All values below are estimates from a machine-learned model of what the named method would give, not calculations or measurements. Some random noise has been added.

As for a single Li interstitial placed at the HfOs (relaxed from COD 1523505)-on-Si(110) interface (remark: an idealized interface), the interface segregation energy (referenced to the dopant inside the semiconductor, negative if the best interface site attracts it) with ML-r2SCAN comes out at -0.7 eV.
In the case of an interstitial Ni atom added to a vacancy whose nearest neighbours include four Si in diamond-cubic Ge (Fd-3m), the attachment energy (one extra neutral interstitial joining a neutral cluster, positive if bound) from ML-HSE06 is 3.7 eV.
Note on the complex formed by Zr at an interstitial site and a Se dopant on a Si site in zinc-blende SiGe (an ordered alloy): complex binding energy (neutral defects, isolated defects minus complex) with ML-HSE06 is 1.2 eV.
Next is the complex formed when a single Cl interstitial joins the Sn2V cluster in diamond cubic Si (Fd-3m), where ML-HSE06 puts the trapping energy (energy released when the neutral cluster binds one more neutral interstitial) at 2.8 eV.
